ML estimates for known or invented materials (not simulated directly)

ML-r2SCAN run on YBeIr4 in P4/mmm finished: elastic tensor component C11 = 355 GPa
ML-PBEsol+U run on MoPb3O6 in R3 finished: (e31,f²/ε)_max = 15.76 GPa
ML-r2SCAN+rVV10 shifted to the HSE06 gap run on TiBa4P4 in P-43n finished: n(589 nm) = 3.65
ML-r2SCAN run on Ag5ScCa4 in P4/mmm (remark: probably metallic, and in good metals electrons carry most of the heat) finished: amorphous limit of the lattice thermal conductivity = 0.500 W/(m K)
ML-r2SCAN+rVV10 shifted to the HSE06 gap run on Ag2Rb2SiSe4 in Fddd finished: estimated absorption onset relative to the band gap = 0.402 eV
ML-r2SCAN+rVV10 run on Na2CdSnSe2S2 in C2 finished: vibrational free energy at 200 K = -1.6 meV atom⁻¹
ML-r2SCAN+U run on RuMnCoO6 in P42nm finished: largest principal value of ωp = 0.56 eV
ML-r2SCAN+rVV10 run on Os(0001) on Pd-ended PdCoO2(0001) (delafossite structure) (remark: this method failed a lab check) finished: wetting angle = 64 deg
ML-r2SCAN+rVV10 shifted to the HSE06 gap run on Cs2GeTe3 in P-4m2 finished: estimated absorption onset relative to the band gap = 0.425 eV
ML-r2SCAN run on Hf3SiZn2 in Imm2 finished: cohesive energy Ec including the spin-orbit interaction = 4.72 eV per atom
ML-r2SCAN+rVV10 run on zirconyl nitrate (ZrO(NO3)2) in P21 finished: mean sound velocity vm = 2.34 km/s
ML-r2SCAN+rVV10 and r2SCAN run on Mo2O3S in P-6m2 finished: polaron binding energy Ep (holes) = 7.0 meV
ML-r2SCAN run on Pt3PdGaTa in Imm2 finished: L* = 77.6
ML-r2SCAN+rVV10 run on SiO2(101) [P41212] on a tetragonal ZnGeP2(110) substrate finished: interface dipole potential step ΔV = 1.75 eV
ML-r2SCAN and r2SCAN+rVV10 run on InLiGeTe4 in I-4 finished: lattice contribution to the static dielectric constant = 2.79
ML-r2SCAN, against HSE06's band edges run on SnTi3O8 in Immm, Sc atom occupying a Ti lattice site finished: deepest defect level measured from the nearest band edge = 0.424 eV